Surrogate-model predictions

ML-estimated r2SCAN+rVV10 run on Be (0001) on a Ta3N5 (011) substrate (remark: this method failed its lab check) finished: work of interfacial separation per unit area = 1.3 J m-2
ML-estimated r2SCAN+rVV10 run on Co (0001) [P63/mmc]/PtCoO2 (11-20) [R-3m] finished: interface separation energy = 3.1 J m-2
ML-estimated r2SCAN+rVV10 run on NbTe4 (100) [P4/mcc]/NbN (100) [Fm-3m] finished: interface separation energy = 0.9 J m-2
ML-estimated r2SCAN+rVV10 run on Li (110) on a CaWO4 (112) substrate (remark: this method failed a lab check: a work of adhesion's change between two substrates) finished: work of interfacial separation per unit area = 1.1 J m-2
ML-estimated r2SCAN+rVV10 run on Fm-3m Pt(111) on R-3m RbTbS2(10-14) (remark: this method failed a lab check: work of separation) finished: interface separation energy = 1.5 J m-2
ML-estimated r2SCAN+rVV10 run on Ni3C (10-14) [R-3c]/Co (110) [Fm-3m] finished: interface separation energy = 4 J m-2
ML-estimated r2SCAN+rVV10 run on Hf (0001) [P63/mmc]/Zr2Si (001) [I4/mcm] finished: interface separation energy = 3.6 J m-2
ML-estimated r2SCAN+rVV10 run on Mo (100) [Im-3m]/Nb5Se4 (110) [I4/m] finished: interface separation energy = 2.6 J m-2
ML-estimated r2SCAN+rVV10 run on Cu (111) [Fm-3m]/BaSnF6 (11-20) [R-3] (remark: this method failed a lab check: work of separation) finished: interface separation energy = 0.4 J m-2
ML-estimated r2SCAN+rVV10 run on Ni2In3 (0001) [P-3m1]/Al (111) [Fm-3m] finished: interface separation energy = 1.7 J m-2
ML-estimated r2SCAN+rVV10 run on R-3m TlBiS2(10-14) on R-3m CuGaO2(01-12) finished: interface separation energy = 0.7 J m-2
ML-estimated r2SCAN+rVV10 run on P-31c Ti6O(10-10) on R-3c Al2O3(01-12) (remark: this method failed a lab check: work of separation) finished: interface separation energy = 3.1 J m-2